{"formula": "film of Ag (100) on CuRhO2 (01-12)", "xc": "ML-r2SCAN+rVV10 with HSE06 band edges", "remark": "this method failed a lab check", "n-type Schottky barrier [eV]": 1.15}
{"formula": "Pb (111)/Si2N2O (110) interface", "xc": "ML-r2SCAN+rVV10 with HSE06 band edges", "n-type Schottky barrier [eV]": 4.23}